Learned estimates of DFT results for real and hypothetical materials

* tetragonal Sr₂Ba₄Te₃As₆ in I4/mmm: ML-HSE06 predicted band gap 0.28 eV
* Rb3Sb7O9S3 in P63: ML-r²SCAN mh* 6.6 m_0
* ML PtTe₂/CuZn (110) interface: ML-r2SCAN+rVV10 unrelaxed work of separation W_sep 0.96 J m-2
* GaP (110) [F-43m] grown on CdSe (10-10) [P6₃mc]: ML-r2SCAN+rVV10 (remark: this method failed a lab check) W_sep 0.50 J m-2
* monoclinic Mg₃CuB₆O₁₃ in Cm: ML-r2SCAN+U ΔHf -2.64 eV atom⁻¹
* tetragonal InPdTi₂ in I4/mmm, (001) slab: ML-r²SCAN vacuum work function 4.18 eV
* TiN (100) [Fm-3m]/PbS (110) [Fm-3m] interface: ML-r2SCAN+rVV10 with HSE06 band edges (remark: this method failed a lab check) Ec − EF at the interface -0.60 eV
* amorphous Ga₀.₆₅Si₀.₁₆Mg₀.₁₃Ge₀.₀₆O₁.₅₄₅: ML-r2SCAN+rVV10 (remark: a learned potential made the glass) tensile modulus 101 GPa
* cubic Fe₂GaNbPo in Fm-3m, (110) slab: an ML model of the study of adsorption in HSE06+D4 (starting from r2SCAN+rVV10's structures) E_ads(S) from HSE06+D4 -2.47 eV
* NaGe3H3 in Pmc21, (010) surface: ML-r²SCAN IP 4.04 eV
* hexagonal AlTa₄N₃ in P6₃/mmc, (0001) slab: an ML model of the study of adsorption in HSE06 (starting from r2SCAN's structures) O adsorption energy (HSE06) -2.28 eV
* monoclinic Pt₅Au₄Cu₂ in P2/m: ML-r²SCAN predicted band gap 0.00 eV
* rhombohedral CdRb₂Cs₂As₂ in R-3m: ML-r²SCAN ε_elec from r2SCAN 4.89
* monoclinic Au₃CuNb₁₆Se₃₂ in P2/m: ML-r²SCAN intraband plasma frequency 1.63 eV
* monoclinic Bi₂BaO₄ in C2/c: ML-r²SCAN mh* 4.6 m_0
* TiO₂ (100) [P4₂/mnm] grown on ZrTe (10-11) [P-6m2]: ML-r2SCAN+rVV10 (remark: this method failed a lab check) W_sep 2.07 J m-2
* Si₀.₇₁₈₇₅Ge₀.₂₁₈₇₅Sn₀.₀₆₂₅/Al₀.₁₈₇₅Ga₀.₈₁₂₅As₀.₈₇₅P₀.₁₂₅ heterojunction, strained to InP (001): ML-HSE06+SOC (remark: this method failed a lab check) conduction band offset of Al₀.₁₈₇₅Ga₀.₈₁₂₅As₀.₈₇₅P₀.₁₂₅ with respect to Si₀.₇₁₈₇₅Ge₀.₂₁₈₇₅Sn₀.₀₆₂₅ 0.42 eV
* Al (111) on top of Al-ended Nb₂AlC (0001): ML-r2SCAN+rVV10 (remark: this method failed a lab check) W_sep 2.48 J m-2
* monoclinic V₇RuSr₁₆O₃₂ in C2/m: ML-r2SCAN+rVV10 (remark: without LO-TO splitting) highest Γ-point phonon frequency 791 cm-1
* β-Al₀.₇₅Ga₁.₂₅O₃/β-AlGaO₃ heterojunction, strained to β-AlIn₀.₅Ga₀.₅O₃ (010): an ML model of a dielectric-dependent hybrid+SOC (remark: this method failed a lab check) valence band offset of β-Al₀.₇₅Ga₁.₂₅O₃ with respect to β-AlGaO₃ 0.04 eV
* SrSi₆N₈ (100) [Imm2]/SrO (100) [Fm-3m] heterojunction, fit 2: ML-r2SCAN+rVV10 with HSE06 band edges valence band offset of SrSi₆N₈ with respect to SrO 1.14 eV
* ZnInSeS in R3m: ML-r²SCAN (remark: without LO-TO splitting) highest Γ-point phonon frequency 279 cm-1
* SiTe9W6Se4 in Pc: ML-r2SCAN+rVV10 K0 39.8 GPa
* MgTe₂ (100) [Pa-3] grown on Ru₇B₃ (10-10) [P6₃mc]: ML-r2SCAN+rVV10 (remark: this method failed a lab check) W_sep 2.38 J m-2
* amorphous As₀.₁₉Te₀.₄₉Se₀.₃₂: ML-r2SCAN with HSE06's shift (remark: a learned potential made the glass; this method failed a lab check) predicted Eg (Tauc) 0.78 eV
* hexagonal Mg₂AsO in P6₃/mmc: ML-HSE06 predicted band gap 0.00 eV
* amorphous Si62Mo38 oxide: ML-r2SCAN with HSE06's shift (remark: a learned potential made the glass; this method failed a lab check) predicted Eg (Tauc) 4.33 eV
* monoclinic HfZn₂O₄ in C2/m, cadmium at an interstitial site (Cdᵢ): an ML model of the study of a defect (r2SCAN, against HSE06's band edges) (remark: further charges may be stable) defect formation energy for a midgap Fermi level, minimized over the allowed atomic chemical potentials 0.76 eV
* amorphous Ge11Sb6Se70S13: ML-r2SCAN+rVV10 (remark: a learned potential made the glass) mass per unit volume 4.09 g/cc
* MnZr4S8 in F-43m, (311) surface: ML-r2SCAN+rVV10 vacuum work function 4.56 eV
* triclinic SrBi₆O₂₀P₄ in P-1, (1-10) slab, from the bulk band edges: ML-r²SCAN IP 6.62 eV
* triclinic Cu₂LuGdO₅ in P-1: ML-r2SCAN, quasi-harmonic to first order average linear CTE at 300 K (r2SCAN) 8.6 ppm/°C